# Surrogate-model predictions for known or invented materials (not calculations)

| Crystal | Method | Remark | Result |
|---|---|---|---|
| LaGaO₃/AgTaO₃ interface, strained to CaTiO₃ (001) | an ML model of a dielectric-dependent hybrid + SOC | this method failed a lab check | conduction band offset of AgTaO₃ with respect to LaGaO₃ -1.94 eV |
| β-AlIn0.5Ga0.5O3/β-In0.5Ga1.5O3 on β-Al0.75Ga1.25O3(−201) | an ML model of a dielectric-dependent hybrid + SOC | this method failed a lab check | conduction band offset of β-In₀.₅Ga₁.₅O₃ with respect to β-AlIn₀.₅Ga₀.₅O₃ -0.45 eV |
| β-Al0.75In0.5Ga0.75O3/β-Al0.25Ga1.75O3 on β-Al0.5Ga1.5O3(010) | an ML model of a dielectric-dependent hybrid + SOC | this method failed a lab check | conduction band offset of β-Al₀.₂₅Ga₁.₇₅O₃ with respect to β-Al₀.₇₅In₀.₅Ga₀.₇₅O₃ 0.36 eV |
| KSbO3/NaNbO3 on PrScO3(001) | an ML model of a dielectric-dependent hybrid + SOC | this method failed a lab check | conduction band offset of NaNbO₃ with respect to KSbO₃ 2.06 eV |